Output of a DFT surrogate for known or invented materials (not calculations)

| Crystal | Symmetry | Case | Theory | Remark | Result |
|---|---|---|---|---|---|
| a-Ba0.8Hf0.2O1.2/GaN insulator-semiconductor interface | - | - | ML-r²SCAN with hybrid band edges | a learned potential made the glass; this method failed a lab check | electron barrier from GaN into Ba0.8Hf0.2O1.2 1.17 eV |
| RbScSe2O8 | P-3, trigonal | - | ML-r²SCAN | - | optical permittivity ε_opt 2.70 |
| AlTe | R3m, rhombohedral | Sb_Te | ML-r²SCAN+rVV10 with HSE06 band edges | further charges may be stable | trap level Et − Ev (0/-) 0.11 eV |
| Na26H34N4Sr6S2 | P-1, triclinic | - | ML-r²SCAN+rVV10 | - | mh 11.1 m₀ |
| Y2Sr2Ge2Se | I4/mmm, tetragonal | - | ML-HSE06 | - | predicted band gap 0.00 eV |
| SnCdFe2S4 | I-42m, tetragonal | migration of the Fe interstitial, ion charge: 1, path: the easiest | ML-r²SCAN on a learned potential's paths | - | diffusion barrier 0.80 eV |
| MoSi2(110)–1L-BiOCl interface | - | - | ML-r²SCAN+rVV10 with HSE06 band edges | this method failed a lab check | φBn -0.45 eV |
| amorphous La61Si29Hf10 oxide | - | - | ML-r²SCAN+rVV10 | a learned potential made the glass | density 5.70 g/cm³ |
| F-43m GaP(110) on Aea2 Si2CN4(100) | - | - | ML-r²SCAN+rVV10 | this method failed a lab check | work per unit area to separate the interface into two free surfaces 0.92 J m-2 |
| Zn12Au7La2 | P-6, hexagonal | - | ML-r²SCAN | - | heat of formation -0.42 eV/atom |
| Os2ZnBa3O9 | P-3m1, trigonal | (01-11)-oriented surface | an ML model of the study of adsorption in HSE06+D4 (starting from r²SCAN+rVV10's structures) | - | energy of adsorption of oxygen from D4-corrected HSE06 1.31 eV |
| DyFrO2 | P63/mmc, hexagonal | - | ML-HSE06 | - | heat of formation -2.67 eV/atom |
| La2O3(0001) (A-type sesquioxide type)/Al3Sc(111) interface | - | - | ML-r²SCAN+rVV10 with HSE06 band edges | - | φBn 1.48 eV |
| Sc6Hf3Si3S8 | I41/amd, tetragonal | - | ML-r²SCAN+rVV10 | - | rigidity modulus 66 GPa |
| MoCu5CoO7 | R-3m, rhombohedral | - | ML-r²SCAN+U | - | mh 2.70 m₀ |
| Si0.4375Ge0.4375Sn0.125/Si0.875Ge0.0625Sn0.0625 on Si0.09375Ge0.90625(001) | - | - | ML-HSE06 + spin-orbit coupling | this method failed a lab check | electron barrier from Si0.4375Ge0.4375Sn0.125 into Si0.875Ge0.0625Sn0.0625 -0.46 eV |